Rough figures, taken from calculations and perturbed at random.

Approximate HSE06 segregation energy (from the interior of Si) for Na as an interstitial at the interface of Si0.5Ge0.5 on Si(111) (1.95×10¹⁴ per cm²) (remark: the alloy is an ordered stand-in): about -0.25 eV.
For I41/amd HfSiO4(101) on Fm-3m K2O(110), approximate r2SCAN+rVV10 with HSE06 band edges gives the conduction offset (film less substrate) as 2.68 eV.
The short answer is that the approximate r²SCAN transition level above valence band (+3/+2) for an interstitial nitrogen atom complexed with fluorine at the oxygen position (N_i–F_O) in m-HfO2 (remark: F_O–N_i can rearrange into a lower defect) is 1.18 eV.
Our approximate PBE0 estimate of the transition level above valence band (+2/+1) for nitrogen at the oxygen position complexed with fluorine at the oxygen position (N_O–F_O) in monoclinic Ga2O3 is about 1.64 eV.
Approximate HSE06 predicts the transition level below conduction band (+3/+1) for a silicon-on-nitrogen antisite complexed with magnesium at the silicon position (Si_N–Mg_Si) in beta-Si3N4 to be about 3.96 eV.
For tellurium at the arsenic position complexed with carbon at the arsenic position (Te_As–C_As) in GaAs, approximate HSE06 gives the binding energy (positive if they attract) (between neutral defects) as 1.6 eV.
At the approximate HSE06 + SOC level, the segregation energy from the bulk for the In-on-Ge defect in atomic layer 1 (site 3, next to 2 Ge and 2 Si atoms) of the Si0.5Ge0.5/amorphous Ti0.50(Si,Ge)0.50 junction, sample 7 is about -1.13 eV.
The approximate HSE06 segregation energy (from the interior of Si) for P in place of Ge or Si at the interface of Ge on Si(001) (1.69×10¹⁴ per cm²) is about -0.03 eV.
Approximate r²SCAN puts the unrelaxed work of separation for crystalline W3Lu on amorphous Al2O3 (remark: a learned potential made the glass) at 3.64 J/m².
Using approximate HSE06 + SOC, we find that the electron barrier from the first layer into the second for Al0.5625Ga0.4375N/In0.25Ga0.75N on GaN(10−10) is -1.2 eV.
In the approximate r²SCAN description of substitutional Si on the Al or Ga site at the AlN/GaN(0001) heterointerface (0.71×10¹⁴ per cm²), the segregation energy (from the interior of GaN) is 0.34 eV.
We consider diffusion of interstitial carbon in AlAs (charge state 0, unpaired electrons: 2) (remark: The search reached its limit of time before it had tried every likely hop, so a lower path is likelier than usual; If the spin changes on the way, to 0 unpaired electrons, the barrier in r2SCAN could be as low as 0.93 eV; If the spin changes on the way, to 0 unpaired electrons, the barrier in HSE06 could be as low as 0.80 eV), for which the approximate r²SCAN migration barrier (in all three dimensions) is about 1.65 eV.
The approximate r²SCAN value of the segregation energy (from the interior of GaAs) for selenium substituted for arsenic at the interface of In0.25Ga0.75As grown on GaAs(001) (0.78×10¹⁴ per cm²) is -0.1 eV.
The approximate r²SCAN data give the segregation energy at the deepest site for W in Rh at 600 K as -0.15 eV.
In the case of a tungsten disilicide (110) contact to 1L-GaSe, the unrelaxed work of separation from approximate r2SCAN+rVV10 is about 0.29 J/m².
The approximate HSE06 prediction for the segregation energy (from the interior of GaAs) of substitutional In on the Al or Ga site at the Al0.5Ga0.5As/GaAs(001) heterointerface (1.56×10¹⁴ per cm²) is -0.02 eV.
